Machine-learning estimates, not calculations

ML-predicted r²SCAN+rVV10 run on ZrTe3(001)/RbTmS2(10-14) (remark: this method failed a lab check: work of separation) finished: ideal work of separation = 0.37 J/m^2
ML-predicted r²SCAN+rVV10 run on MnAs(10-10)/Li3Sb(100) (remark: this method failed a lab check: work of separation) finished: ideal work of separation = 1.02 J/m^2
ML-predicted r²SCAN+rVV10 run on V3Ge(100)/Ti5Si4(101) finished: ideal work of separation = 3.92 J/m^2
ML-predicted r²SCAN+rVV10 run on NbAs2(20-1)/NiS(02-21) finished: ideal work of separation = 1.32 J/m^2
ML-predicted r²SCAN+rVV10 run on Im-3m V(110) on I-42d CuInSe2(101) (remark: this method failed a lab check: work of separation) finished: ideal work of separation = 2.73 J/m^2
ML-predicted r²SCAN+rVV10 run on ThTe(100)/NdTe(100) finished: ideal work of separation = 1.58 J/m^2
ML-predicted r²SCAN+rVV10 run on Pnnm NiSb2(101) on Fm-3m Rh(110) finished: ideal work of separation = 3.18 J/m^2
ML-predicted r²SCAN+rVV10 run on Hf3AlN(010)/TiC(100) finished: ideal work of separation = 3.7 J/m^2
ML-predicted r²SCAN+rVV10 run on PaN(111)/In4Te3(010) (remark: this method failed a lab check: work of separation) finished: ideal work of separation = 1.13 J/m^2
ML-predicted r²SCAN+rVV10 run on PtGe(001)/VB2(10-12) finished: ideal work of separation = 3.32 J/m^2
ML-predicted r²SCAN+rVV10 run on IrGe4(10-11)/WN(10-10) finished: ideal work of separation = 0.97 J/m^2
ML-predicted r²SCAN+rVV10 run on P63/mmc Zr(10-11) on Fm-3m Cu(110) finished: ideal work of separation = 3.54 J/m^2
ML-predicted r²SCAN+rVV10 run on P213 CoSi(100) on P63/mmc Ti2AlC(0001) finished: ideal work of separation = 4.57 J/m^2
ML-predicted r²SCAN+rVV10 run on AlB2(10-11)/CdSnAs2(110) (remark: this method failed a lab check: work of separation) finished: ideal work of separation = 1.16 J/m^2
ML-predicted r²SCAN+rVV10 run on Nb4O5(100)/Mo3Ge(100) finished: ideal work of separation = 4.32 J/m^2
ML-predicted r²SCAN+rVV10 run on BP(111)A/WSe2(0001) finished: ideal work of separation = 0.74 J/m^2
ML-predicted r²SCAN+rVV10 run on Pm-3m HfRu(110) on Fm-3m BaO(100) (remark: this method failed a lab check: work of separation) finished: ideal work of separation = 1.12 J/m^2
ML-predicted r²SCAN+rVV10 run on Au(100)/Hf3Al3C5(0001) finished: ideal work of separation = 3.36 J/m^2
ML-predicted r²SCAN+rVV10 run on P6222 NbSi2(10-10) on Im-3m Ta(100) finished: ideal work of separation = 4.52 J/m^2
ML-predicted r²SCAN+rVV10 run on Zr2Ni(101)/Mo2N(100) finished: ideal work of separation = 3.49 J/m^2
ML-predicted r²SCAN+rVV10 run on HfN(100)/Y2Si2O7(110) (remark: this method failed a lab check: work of separation) finished: ideal work of separation = 1.45 J/m^2
ML-predicted r²SCAN+rVV10 run on LaOF(101)/ZnSe(111)A finished: ideal work of separation = 0.84 J/m^2
ML-predicted r²SCAN+rVV10 run on LaZn(100)/VIr3(110) finished: ideal work of separation = 4.48 J/m^2
ML-predicted r²SCAN+rVV10 run on film of Ce(001) on N-terminated Ta2N(0001) (remark: this method has passed no lab check, and failed one on pairs that react) finished: ideal work of separation = 3.63 J/m^2